Neural-network predictions for real and hypothetical materials:

We ran an ML model of a learned potential on amorphous As42Al35Ta23 oxynitride with 25% N and found that its density is 4.83 g/cm3. When amorphous Sr47As43La10 oxide is calculated with an ML model of a learned potential, the density is 4.41 g/cm3. When MgSiOxNy glass (Mg:Si = 78:22, O:N = 76:24) is calculated with an ML model of a learned potential, the density is 2.87 g/cm3. When glassy Si₁₉Sb₈Te₆S₆₇ (at.%) is calculated with an ML model of a learned potential, the density is 2.42 g/cm3. We ran an ML model of a learned potential on glassy Ge₉Si₁₀S₈₁ (at.%) and found that its density is 1.95 g/cm3. We ran an ML model of a learned potential on amorphous Si60Mg29La11 oxide and found that its density is 2.98 g/cm3. We ran an ML model of a learned potential on amorphous La71Si29 oxide and found that its density is 5.35 g/cm3. We ran an ML model of a learned potential on glassy Si₂₄Te₂₈Se₄₈ (at.%) and found that its density is 3.82 g/cm3. We ran an ML model of a learned potential on glassy As₁₇Te₃₃Se₅₀ (at.%) and found that its density is 4.81 g/cm3. We ran an ML model of a learned potential on amorphous Si39Fe32Mg29 oxide and found that its density is 3.00 g/cm3. We ran an ML model of a learned potential on amorphous As79Al21 oxide and found that its density is 3.33 g/cm3. We ran an ML model of a learned potential on amorphous Sb22Si20As10Se48 and found that its density is 4.11 g/cm3. When amorphous Ga18Sb23Te59 is calculated with an ML model of a learned potential, the density is 5.63 g/cm3. We ran an ML model of a learned potential on amorphous Sb64Ta28Y8 oxynitride with 12% N and found that its density is 5.73 g/cm3. We ran an ML model of a learned potential on glassy (Al₂O₃)₀.₇(La₂O₃)₀.₃ and found that its density is 4.17 g/cm3. We ran an ML model of a learned potential on glassy (SiO₂)₀.₉₃₆(Sc₂O₃)₀.₀₆₄ and found that its density is 2.29 g/cm3.